Rb₄Ta₃NbO₁₂ (No. 146), Mo_Nb center | ML-r²SCAN with HSE06 band edges (remark: further charges may be stable) | transition level above valence band (+1/0): 3.3 eV
In₂Te₃ (No. 12), Bi_Te center | ML-r²SCAN+rVV10 with HSE06 band edges (remark: further charges may be stable) | transition level above valence band (+1/0): 0.5 eV
TaI2Br2 (Immm), Br vacancy | ML-DD-RSH-CAM (remark: further charges may be stable) | transition level above valence band (+1/0): 1.7 eV
Ag₆CdCl₈ (No. 225), Clᵢ center | ML-r²SCAN with HSE06 band edges (remark: further charges may be stable) | transition level above valence band (+1/0): 0.7 eV
Ba₂Zr₃Ge₃Pb₂O₁₈ (No. 65), V_O center | ML-r²SCAN with HSE06 band edges (remark: further charges may be stable) | transition level above valence band (+1/0): 2.0 eV
In₂O₃ (No. 60), Sc_In center | ML-HSE06 (remark: further charges may be stable) | transition level above valence band (+1/0): 0.4 eV
NaGaTaN₃ (No. 186), S_N center | ML-r²SCAN with HSE06 band edges (remark: further charges may be stable) | transition level above valence band (+1/0): 2.0 eV
InTaO₄ (No. 13), Cr_Ta center | ML-HSE06 (remark: further charges may be stable) | transition level above valence band (+1/0): 1.3 eV
C₉H₉Br₃N₂O₃ (No. 2), Ga_H center | ML-r²SCAN with HSE06 band edges (remark: further charges may be stable) | transition level above valence band (+1/0): 1.3 eV
Sr₂CaV₂O₈ (No. 164), Oᵢ center | ML-r²SCAN with HSE06 band edges (remark: further charges may be stable) | transition level above valence band (+1/0): 1.3 eV
ordered Mg₀.₂₅Zn₀.₇₅O (No. 8), Cl_O center | ML-HSE06 (remark: further charges may be stable) | transition level above valence band (+1/0): 3.0 eV
ZnSn₂O₅ (No. 63), Fe_Sn center | ML-r²SCAN with HSE06 band edges (remark: further charges may be stable) | transition level above valence band (+1/0): 0.9 eV